Machine-learning estimates, not calculations

NiSb2(101) [Pnnm] grown on ZnSe2(100) [Pa-3] was studied in ML-estimated r²SCAN+rVV10 (remark: this method failed a lab check: work of separation), where its W_sep equals 0.71 J m⁻².
Within ML-estimated r²SCAN+rVV10, FeNi3(110) [Pm-3m] grown on BiSe2(100) [C2/m] (remark: this method failed a lab check: work of separation) is found to have a W_sep of 2.71 J m⁻².
Within ML-estimated r²SCAN+rVV10, the interface between Cr(110) and LaAlO3(11−20) (remark: this method failed a lab check: a work of adhesion's change between two substrates) is found to have a W_sep of 1.89 J m⁻².
Mo3B2(110) [P4/mbm] grown on SrH2(011) [Pnma] was studied in ML-estimated r²SCAN+rVV10 (remark: this method failed a lab check: work of separation), where its W_sep equals 1.88 J m⁻².
Within ML-estimated r²SCAN+rVV10, Nb2Se(001) [C2/m] grown on SrWO4(101) [I4_1/a] (remark: this method failed a lab check: work of separation) is found to have a W_sep of 0.74 J m⁻².
Within ML-estimated r²SCAN+rVV10, P4/mmm TiAl(110) on P3121 Te(10-10) (remark: this method failed a lab check: work of separation) is found to have a W_sep of 2.22 J m⁻².
Fddd TiGe2(111) on Pnnm Bi2O2S(110) was studied in ML-estimated r²SCAN+rVV10 (remark: this method failed a lab check: work of separation), where its W_sep equals 0.62 J m⁻².
Within ML-estimated r²SCAN+rVV10, Sn(101) [I4_1/amd] grown on CuAlO2(01-12) [R-3m] (remark: this method failed a lab check: work of separation) is found to have a W_sep of 0.58 J m⁻².
Within ML-estimated r²SCAN+rVV10, Cmcm CrB(010) on Fm-3m TaC(100) is found to have a W_sep of 3.78 J m⁻².
LaNi2(110) [Fd-3m] grown on K3AuO(110) [Pm-3m] was studied in ML-estimated r²SCAN+rVV10 (remark: this method failed a lab check: work of separation), where its W_sep equals 1.63 J m⁻².
Mg(0001) on NaF(001) (rock salt structure) was studied in ML-estimated r²SCAN+rVV10 (remark: this method failed a lab check: a work of adhesion's change between two substrates), where its W_sep equals 0.25 J m⁻².
Within ML-estimated r²SCAN+rVV10, Pm-3m PrHg(111) on Im-3m Mo(110) is found to have a W_sep of 2.74 J m⁻².